Approximate values from a learned model for possibly hypothetical materials.

Compound; Space group; System; Theory; VBM depth below vacuum [eV]
(100) SrTe₂S₅ surface; No. 15; from the bulk band edges; ML-HSE06; 5.56